A fitted model's guesses for possibly hypothetical materials (not simulated directly)

As8Cd3Ge6P4Po3 [I-4, no. 82], vacancy on the P sublattice / ML-r²SCAN with HSE06 band edges (remark: further charges may be stable) / (+1/0) level relative to the valence band maximum: 0.2 eV
LaO5ScSr2 [C2/m, no. 12], H at an interstitial site / ML-DD-RSH-CAM (remark: further charges may be stable) / (+1/0) level relative to the valence band maximum: 4.5 eV
Te [P3_121, no. 152], substitutional F / ML-HSE06 hybrid DFT (remark: further charges may be stable) / (+1/0) level relative to the valence band maximum: 0.2 eV
La3MgAlS7 [P63], Mg vacancy / ML-r²SCAN with HSE06 band edges (remark: further charges may be stable) / (+1/0) level relative to the valence band maximum: 0.7 eV
Sc2Te3 [Immm], F on Te's site / ML-DD-RSH-CAM (remark: further charges may be stable) / (+1/0) level relative to the valence band maximum: 0.6 eV
O7V2Zn2 [C2/c, no. 15], Cr substitutional on vanadium / ML-HSE06 hybrid DFT (remark: further charges may be stable) / (+1/0) level relative to the valence band maximum: 1.7 eV
CsTlO2 [R-3m], Cl on O's site / ML-HSE06 hybrid DFT (remark: further charges may be stable) / (+1/0) level relative to the valence band maximum: 2.0 eV
Mg4SSe3 [Pm-3m, no. 221], Se on the S site / ML-r²SCAN+rVV10 with HSE06 band edges (remark: further charges may be stable) / (+1/0) level relative to the valence band maximum: 0.0 eV
CdCu2GeS4 [Pmn2_1, no. 31], Hf substitutional on Cd / ML-r²SCAN with HSE06 band edges (remark: further charges may be stable) / (+1/0) level relative to the valence band maximum: 1.2 eV
Cd2HgSe3Te6W3 [Cc, no. 9], Te on the Cd site / ML-HSE06 hybrid DFT (remark: further charges may be stable) / (+1/0) level relative to the valence band maximum: 0.4 eV
O5Sn2Zn [Cmcm, no. 63], Al substitutional on Sn / ML-HSE06 hybrid DFT (remark: further charges may be stable) / (+1/0) level relative to the valence band maximum: 0.5 eV
BaO7Rh2Sb2 [R32, no. 155], vacancy on the O sublattice / ML-r²SCAN with HSE06 band edges (remark: further charges may be stable) / (+1/0) level relative to the valence band maximum: 0.8 eV
Mg2O4Si [Pnma, no. 62], N substitutional on O / ML-r²SCAN with HSE06 band edges (remark: further charges may be stable) / (+1/0) level relative to the valence band maximum: 1.0 eV
AgBi2ClSe3 [P2_1/m, no. 11], Br substitutional on Se / ML-r²SCAN+rVV10 with HSE06 band edges (remark: further charges may be stable) / (+1/0) level relative to the valence band maximum: 1.1 eV
CaTe [Fm-3m, no. 225], Br substitutional on Te / ML-r²SCAN with HSE06 band edges (remark: further charges may be stable) / (+1/0) level relative to the valence band maximum: 2.3 eV
CsCuMoS4 [I-4, no. 82], Pd substitutional on Cu / ML-HSE06 hybrid DFT (remark: further charges may be stable) / (+1/0) level relative to the valence band maximum: 0.6 eV